Ta3Au2Al2 [Cmmm]
functional: ML-DFT-r2SCAN
imaginary dielectric function ε_2 (interband only) at 1.5 eV: 27.8

HfZr3Fe8Ir2Pt6 [R-3]
functional: ML-DFT-r2SCAN
imaginary dielectric function ε_2 (interband only) at 1.5 eV: 31.1

Rb3Zn2F9 [P-3m1]
functional: ML-DFT-r2SCAN
imaginary dielectric function ε_2 (interband only) at 1.5 eV: 1.48

Ba₃Rh₂In₄ [C2/m]
functional: ML-r2SCAN+rVV10
imaginary dielectric function ε_2 (interband only) at 1.5 eV: 18.7

Ti₆AuN [P-1]
functional: ML-DFT-r2SCAN
imaginary dielectric function ε_2 (interband only) at 1.5 eV: 29.2

NiCu₃Pd₄ [Im-3]
functional: ML-DFT-r2SCAN
imaginary dielectric function ε_2 (interband only) at 1.5 eV: 30.2

Sc₆In₆P₃O₁₄ [R3m]
functional: ML-DFT-r2SCAN
imaginary dielectric function ε_2 (interband only) at 1.5 eV: 1.01

ErPd₄Al [F-43m]
functional: ML-DFT-r2SCAN
imaginary dielectric function ε_2 (interband only) at 1.5 eV: 23.4

Hf2Rh5Ga [Pbam]
functional: ML-DFT-r2SCAN
imaginary dielectric function ε_2 (interband only) at 1.5 eV: 20.8

Ti₂CoRh₆W₃ [I-4m2]
functional: ML-DFT-r2SCAN
imaginary dielectric function ε_2 (interband only) at 1.5 eV: 38.5

NiAl₄ZnGa₂ [P4/mmm]
functional: ML-DFT-r2SCAN
imaginary dielectric function ε_2 (interband only) at 1.5 eV: 32.6

ScRu₄Ga₃ [Im-3m]
functional: ML-DFT-r2SCAN
imaginary dielectric function ε_2 (interband only) at 1.5 eV: 9.1

Gd7Mg4B18Ru3Rh [P2/m]
functional: ML-DFT-r2SCAN
imaginary dielectric function ε_2 (interband only) at 1.5 eV: 20.5

LaScAu₂ [P4/mmm]
functional: ML-DFT-r2SCAN
imaginary dielectric function ε_2 (interband only) at 1.5 eV: 15.3

Sr₂Ag₄Zn₃In [P-4m2]
functional: ML-DFT-r2SCAN
imaginary dielectric function ε_2 (interband only) at 1.5 eV: 20.8

La₁₀GaGe₃Rh₁₂ [I-4m2]
functional: ML-DFT-r2SCAN
imaginary dielectric function ε_2 (interband only) at 1.5 eV: 24.8

Sc₃Hf₂Cu₃ [Immm]
functional: ML-DFT-r2SCAN
imaginary dielectric function ε_2 (interband only) at 1.5 eV: 17.5

Pr₃B₂Sb₄ [Immm]
functional: ML-DFT-r2SCAN
imaginary dielectric function ε_2 (interband only) at 1.5 eV: 14.4

LaCu₅Ge₃ [Cmcm]
functional: ML-DFT-r2SCAN
imaginary dielectric function ε_2 (interband only) at 1.5 eV: 23.2

YIr₂Si [P6₃/mmc]
functional: ML-r2SCAN+rVV10
imaginary dielectric function ε_2 (interband only) at 1.5 eV: 29.4

Ac₂MnCuAs₂O₂ [P-4m2]
functional: ML-DFT-r2SCAN
imaginary dielectric function ε_2 (interband only) at 1.5 eV: 0.86

CaMgNb₂Sn [I-4m2]
functional: ML-DFT-r2SCAN
imaginary dielectric function ε_2 (interband only) at 1.5 eV: 23.1

Y₂AgAu₄Sb₃ [P-4m2]
functional: ML-r2SCAN+rVV10
imaginary dielectric function ε_2 (interband only) at 1.5 eV: 24.4

Ti₂PdC [Cmcm]
functional: ML-DFT-r2SCAN
imaginary dielectric function ε_2 (interband only) at 1.5 eV: 22.1